Estimates, from a fitted model

For each compound: ML-estimated static relative permittivity; ML-estimated band gap energy [electronvolts]
K2Ba2S2O7 (P21/c): 9.2 6.2
BaSiGeO5: 9.5 5.5
Tl4SnO4: 16.3 2.1
Sr3CdO4: 14.6 3.5
LiMg0.91Zn0.09PO4: 7.2 8.0
LaGaSe3: 17.7 1.7
Ba2SrSi2Se7: 10.7 2.9
Sr4Ca2Ti4Co3O17: 31.6 2.1
Na2WS4: 7.8 2.4
SrHf0.3Ti0.7O3: 133 3.3
Ca9Pr2Cr3O21: 12.9 2.0
RbS6H7C4: 5.2 3.8
TbTiPO6: 15.8 3.5
InO8V2Yb: 11.8 3.4
PbTi0.86Hf0.14O3: 119 3.7
Sr2EuNbO6: 31.5 3.5
CsLaCr2O8 (P21/c): 9.5 2.5
Ni0.4Mg0.6O: 9.9 3.9
Rb3Be2Ni3F13: 5.5 5.3
BaPtF6: 6.8 3.5
CaSn(GeO3)3: 9.2 4.7
PbTi0.4Sn0.6O3: 690 3.3
K2NaGa3Se2O10: 8.1 4.7
CsIn6BrO12: 15.0 3.3